# A fitted model's guesses for possibly hypothetical materials (not first-principles results)

With ML-r²SCAN with HSE06 band edges, we obtain for N incorporated on the O sublattice (N(O)) in monoclinic Pb2NbO2(SeO3)2Cl (P2_1, monoclinic) (remark: further charges may be stable) an acceptor ionization energy (-/0) of 1.32 eV.